ML-DFT-r2SCAN predicts that Lu<sub>5</sub>Si<sub>3</sub> on top of Si(100), with interfacial Y has a γ<sub>int</sub> of 0.60 J/m². ML-DFT-r2SCAN gives Pd<sub>2</sub>B on top of diamond(110) a γ<sub>int</sub> of 4.25 J/m². ML-DFT-r2SCAN gives NiAl on top of InAlAs<sub>2</sub>(001) a γ<sub>int</sub> of 1.30 J/m². ML-DFT-r2SCAN gives WB<sub>2</sub> on top of Si(111), with interfacial H a γ<sub>int</sub> of 1.53 J/m². ML-DFT-r2SCAN predicts that Ti<sub>2</sub>AlN on top of O-terminated diamond(110) has a γ<sub>int</sub> of -5.81 J/m². ML-DFT-r2SCAN predicts that LaC2 on CdSe(0001) has a γ<sub>int</sub> of -1.42 J/m². ML-DFT-r2SCAN predicts that ScCo<sub>2</sub> on top of Si(111), with interfacial S has a γ<sub>int</sub> of -0.46 J/m². ML-DFT-r2SCAN predicts that PdSn4 on AlSb(110) has a γ<sub>int</sub> of 0.48 J/m². ML-DFT-r2SCAN gives Mo on GaP(110) a γ<sub>int</sub> of 1.17 J/m². ML-DFT-r2SCAN predicts that NiSi on top of H-terminated diamond(110) has a γ<sub>int</sub> of 0.95 J/m². ML-DFT-r2SCAN gives MoB on InGaP2(001) a γ<sub>int</sub> of 1.54 J/m². ML-DFT-r2SCAN gives Re on Si(001), with segregated Ba a γ<sub>int</sub> of 0.98 J/m². ML-DFT-r2SCAN gives NbCrN on top of c-BN(001) a γ<sub>int</sub> of 1.89 J/m². ML-DFT-r2SCAN predicts that Y<sub>5</sub>Sn<sub>3</sub> on top of ZnSe(110) has a γ<sub>int</sub> of -1.47 J/m². ML-DFT-r2SCAN gives PtSn<sub>4</sub> on top of GaAs(100) a γ<sub>int</sub> of 0.69 J/m². ML-DFT-r2SCAN gives Ag<sub>3</sub>In on top of Si(110), with interfacial Ag a γ<sub>int</sub> of 0.92 J/m².